Values estimated by a neural network for real and hypothetical materials (not simulated directly)

Sn4MoGa3 [I4/mmm, #139] by ML-r²SCAN -> shear modulus 30.0 GPa
boron subphosphide [Cmcm, #63], temperature: 300 K by ML-r²SCAN -> isotopically pure lattice thermal conductivity 184 W/m-K
amorphous Si86Na14 oxide by ML-r²SCAN+rVV10 (remark: a learned potential made the glass) -> density 2.27 g cm⁻³
SiSn2Mo6O18 [R-3m, #166] by ML-HSE -> high-frequency dielectric constant ε∞ 5.75
pyrochlore Tm2Mn2O7 by ML-r²SCAN, quasi-harmonic to first order -> αV/3 at 300 K (r2SCAN) 7.9 10⁻⁶/K
Fm-3m LaN(100)/P-4m2 Ga2AsP(100) [zincblende (110)] interface by ML-r²SCAN+rVV10 with HSE06 band edges -> valence band discontinuity ΔEv (positive if higher in LaN) -0.49 eV
MnCo2Ir6 [Cmcm] by ML-r²SCAN -> formation energy -0.05 eV/atom
ordered BaZrSe0.5S2.5 [Pmc21, #26] by ML-G0W0 with spin-orbit coupling -> predicted Eg 1.58 eV
Rb2YbI4 [I4/mmm, #139], (110) surface plane, from the bulk band edges by ML-r²SCAN+rVV10 -> ionization potential 3.41 eV
amorphous Sn62Ta16In15Zn7 oxide by ML-r²SCAN (remark: a learned potential made the glass) -> static relative permittivity 15.7
NiPbTeO6 [P-31c, #163] by ML-r²SCAN+U and HSE06 -> static dielectric constant κ 12.0
Ta(110) on In2O3(0001) (corundum structure) by ML-r²SCAN+rVV10 (remark: this method failed a lab check) -> ideal work of separation (W_sep) 2.83 J m⁻²
Pt4Au5 [I4/mmm, #139] by ML-r²SCAN -> K0 202 GPa
amorphous Si-doped ZrO2 (5 cation % Si) by ML-r²SCAN with HSE06's shift (remark: a learned potential made the glass; this method failed a lab check) -> predicted optical band gap (Tauc) 5.09 eV
amorphous Ca-Al-Nb (29 at.% Al and 6 at.% Nb, balance Ca) by ML-r²SCAN (remark: a learned potential made the glass; the modulus is about 15% above a fully relaxed glass's) -> elastic modulus (E) 26.0 GPa
amorphous Si70Ba12Ti11Pd7 oxide by ML-r²SCAN+rVV10 (remark: a learned potential made the glass) -> elastic modulus (E) 59 GPa
TlSbSe2 [P2/m, #10], temperature: 300 K by ML-r²SCAN+rVV10 -> isotopically pure lattice thermal conductivity 0.71 W/m-K
amorphous boron silicon lithium oxide (B0.52Si0.41Li0.07O1.635) by ML-r²SCAN (remark: a learned potential made the glass) -> static relative permittivity 3.89
TiN(001) on Sn-ended CaSnO3(010) (orthorhombic perovskite structure) by ML-r²SCAN+rVV10 with HSE06 band edges -> Ec − EF at the interface 0.48 eV
MgTeO4 [P21/c, #14], (010) surface plane by ML-r²SCAN+rVV10 -> γ_surf 1.29 J m⁻²
amorphous SiPON (33 at.% Si, 2.1 at.% P, 51.9 at.% O and 13 at.% N) by ML-r²SCAN with HSE06's shift (remark: a learned potential made the glass; this method failed a lab check) -> predicted optical band gap (Tauc) 5.86 eV
InxGa1−xSb (x = 0.0625)–Cd0.5Mg0.5Se0.6875Te0.3125 heterointerface on a (001) InP substrate by ML-HSE06 with spin–orbit coupling (remark: this method failed a lab check) -> conduction band discontinuity ΔEc (positive if higher in Cd0.5Mg0.5Se0.6875Te0.3125) -0.25 eV
CaAgGe [Imm2, #44], neutral vacancy on the Ge sublattice (VGe), Ge-rich limit by ML-r²SCAN -> formation energy E_f 1.83 eV
ordered Mg0.25Zn0.25Cd0.5I2 [P21, #4], (100) surface plane by ML-r²SCAN+rVV10 -> γ_surf 0.17 J m⁻²
Rb3CuF6 [I4/m, #87] by ML-r²SCAN+U -> predicted Eg 2.34 eV
α-Ga2O3(0001) contacted by ZrGe2 by ML-r²SCAN with HSE06 band edges (remark: this method failed a lab check) -> Ec − EF at the interface 0.43 eV
La2Ni2O5 [P42/m, #84] by ML-r²SCAN+U -> K0 151 GPa
P42/mnm GeO2(100) contacted by Pmmn Cu3Al(021) by ML-r²SCAN+rVV10 with HSE06 band edges (remark: this method failed a lab check) -> Ec − EF at the interface -0.05 eV
ZrSiO4(101)–Rh(001) interface by ML-r²SCAN+rVV10 with HSE06 band edges -> Ec − EF at the interface 3.21 eV
ZrIr2Al2 [P4/nmm, #129], (112) surface plane by an ML model of the study of adsorption in HSE06 (starting from r²SCAN's structures) -> HSE06 ΔE_ads(H) -0.97 eV
RaCa2Y6O12 [P-6] by ML-HSE -> predicted Eg 4.65 eV
SrO(001)–Tl(0001) interface by ML-r²SCAN+rVV10 (remark: this method failed a lab check) -> ideal work of separation (W_sep) 0.55 J m⁻²